Estimates, from a fitted model

For each compound: ML-estimated electron effective mass [free electron masses]; ML-estimated Young's modulus [GPa]
AgB₅S₈: 1.5 39.1
Cd₁.₁₅In₁.₇Sn₀.₁₄₈₅Ti₀.₀₀₁₅O₄: 0.22 132
ordered Al₀.₅Ga₀.₅Sb: 0.10 77
Mg₂P₂Sr (P-3m1, trigonal): 0.44 100
Yb₁.₂Sm₀.₈O₃: 25 182
Zn₀.₉₆Cd₀.₀₄Se: 0.14 73
Cr₂LaNaO₈: 4.4 65
Sr₀.₇₅Ca₀.₂₅CO₃: 1.2 76
InAg₀.₉₈Cu₀.₀₂S₂: 0.16 43.6
SeTeZn2: 0.13 69
AgAsBe: 0.26 100
Ni₀.₀₄₃₅Cu₁.₄₀₆₅Nd₁.₁Si₀.₄₅O₄: 3.3 140
germanium diphosphide: 0.38 76
Cd1.05Sr0.4Sc1.1Sn0.45O4: 0.40 165
K7HgN3: 0.42 27.3